Surrogate-model predictions for known or invented materials (not calculations).

## Tl3Mg2Nb3O14 (No. 166)
ML-DFT-r2SCAN results
m*_DOS (electrons): 0.3 m₀

## RbLaIF3 (No. 113)
ML-DFT-r2SCAN results
m*_DOS (electrons): 22 m₀

## RbPrSe4 (No. 125)
ML-r²SCAN+rVV10 results
m*_DOS (electrons): 2.1 m₀

## Ba3Mg2CaTe6 (No. 12)
ML-r²SCAN+rVV10 results
m*_DOS (electrons): 0.7 m₀

## C14H10HgSr6S2 (No. 15)
ML-r²SCAN+rVV10 results
m*_DOS (electrons): 1.6 m₀

## Mn7Fe2Sb3AsO29 (No. 14)
ML-r²SCAN+U results
m*_DOS (electrons): 2.4 m₀

## SrGdInBr6 (No. 41)
ML-r²SCAN+rVV10 results
m*_DOS (electrons): 26 m₀

## CsNaMnO2 (No. 66)
ML-r²SCAN+U results
m*_DOS (electrons): 0.4 m₀

## CaB2S3O13 (No. 11)
ML-DFT-r2SCAN results
m*_DOS (electrons): 0.7 m₀

## Ba2EuF6 (No. 64)
ML-DFT-r2SCAN results
m*_DOS (electrons): 0.4 m₀

## Sc2I2Br (No. 12)
ML-r²SCAN+rVV10 results
m*_DOS (electrons): 4 m₀

## Cs3KBi2O5 (No. 8)
ML-r²SCAN+rVV10 results
m*_DOS (electrons): 3 m₀